SnB<sub>2</sub>O<sub>3</sub>F<sub>2</sub> in P31m / ML-HSE06 / predicted minimum direct band gap: 6.14 eV
Ga<sub>4</sub>CaSi<sub>2</sub> in P4<sub>2</sub>/mnm / ML-r2SCAN / spectral width of the indefinite-permittivity range: 0.000 eV